| Compound | Symmetry | Case | Method | Remark | Result |
|---|---|---|---|---|---|
| Sr3CuZn3 | C2/m | - | ML-r²SCAN | - | elastic shear modulus 12 GPa |
| two-layer Sr2InO3I | - | - | ML-r2SCAN+rVV10 | this method failed a lab check | separation work 0.30 J m⁻² |
| TlBS2 | R-3m, rhombohedral | - | ML-r2SCAN+rVV10 | - | directionally averaged lattice thermal conductivity κ_l at room temperature for a monoisotopic composition (Peierls–Boltzmann equation, r2SCAN) 0.9 W/(m K) |
| Ni3Al4O9 | P-1, triclinic | - | ML-r²SCAN | - | high-frequency relative permittivity 3.9 |
| Ca5Ni9P7(10-10) | P-6, hexagonal | - | ML-RPBE | - | RPBE adsorption energy of H -0.5 eV |
| Y7Co4InGe12 | P4/m | (100) surface | ML-RPBE | - | RPBE adsorption energy of H -0.6 eV |
| K15Pu5Ti4Si6O35 | P21/m, monoclinic | - | ML-r2SCAN+U | - | elastic shear modulus 44 GPa |
| Na3CoO2 | P42/mnm | (100) surface, from the bulk band edges | ML-HSE | - | ionization potential (IP) 3.4 eV |